Estimated by a model fitted to DFT

| Formula | Functional | Remark | Separation work [J m⁻²] |
|---|---|---|---|
| Y4C5(110) deposited on BaTe(100) | ML-predicted r2SCAN+rVV10 | this method failed a lab check: work of separation | 0.79 |
| NiMnSb(100) deposited on LaGa2(10-12) | ML-predicted r2SCAN+rVV10 | - | 2.61 |
| LaSn3(110) deposited on Mg(0001) | ML-predicted r2SCAN+rVV10 | - | 1.15 |
| Ru2B3(10-10) deposited on PbSe(110) | ML-predicted r2SCAN+rVV10 | this method failed a lab check: work of separation | 1.48 |
| SrBi2Ta2O9(100) deposited on GaP(110) | ML-predicted r2SCAN+rVV10 | - | 0.93 |
| Pm-3m Pd3Sn(111) on I4/mcm Nb5Ge3(101) | ML-predicted r2SCAN+rVV10 | - | 3.15 |
| P63/m Nb3Te4(10-10) on Pm-3n Nb3Sn(100) | ML-predicted r2SCAN+rVV10 | - | 2.06 |
| Al(111) deposited on Sb(01-15) | ML-predicted r2SCAN+rVV10 | - | 0.79 |
| NbB2(0001) deposited on ZrB12(111) | ML-predicted r2SCAN+rVV10 | - | 7.95 |
| I-43d Y2C3(100) on Pm-3m ErMg(100) | ML-predicted r2SCAN+rVV10 | - | 2.66 |
| ScSb(100) deposited on AlGaN2(100) [wurtzite (11-20)] | ML-predicted r2SCAN+rVV10 | this method failed a lab check: work of separation | 0.92 |
| Mg(0001) deposited on Ba3Nb2O8(0001) | ML-predicted r2SCAN+rVV10 | this method failed a lab check: work of separation | 0.48 |
| NbSi2(10-11) deposited on TaGe2(10-11) | ML-predicted r2SCAN+rVV10 | - | 4.35 |
| HfB2(10-11) deposited on SrCaGe(001) | ML-predicted r2SCAN+rVV10 | this method failed a lab check: work of separation | 1.69 |
| La2Si2O7(011) deposited on Bi2SiO5(110) | ML-predicted r2SCAN+rVV10 | - | 1.61 |
| Ti(10-11) deposited on YbHg(110) | ML-predicted r2SCAN+rVV10 | - | 2.6 |